Compound & Symmetry & Functional & Remark & Result \\
\hline
β-Al0.75In0.25GaO3/β-Al1.25In0.25Ga0.5O3 on β-AlGaO3(−201) & - & an ML model of a dielectric-dependent hybrid + spin-orbit coupling & this method failed a lab check & electron barrier from the first layer into the second 0.3 eV \\
ZnIn2SiP4 & Pc & ML-DD-RSH-CAM with spin-orbit coupling & - & predicted band gap 2.2 eV \\
La2Mo4O15 & P-1 & ML-r2SCAN+U & - & energy of formation -2.5 eV/atom \\
amorphous As–Sb–P–Te (7 at.% As, 30 at.% Sb, 13 at.% P and 50 at.% Te) & - & ML-r2SCAN with HSE06's shift & a learned potential made the glass; this method failed a lab check & predicted Tauc gap 0.6 eV \\
Cs2UCl6 & P-3m1 & ML-r2SCAN+U+rVV10 & - & energy of formation -2.3 eV/atom \\
monolayer WSi2N4 on TiC(100) & - & ML-r2SCAN+rVV10 with HSE06 band edges & this method failed a lab check & electron barrier 1.4 eV \\
Mo-doped hcp-Co at 550 K & - & ML-r²SCAN & - & free energy of segregation to grain boundaries -0.3 eV \\
Ba7Sr8Mn7ZnRh7 & R3m & ML-r2SCAN+rVV10 & - & plasma frequency 1.4 eV \\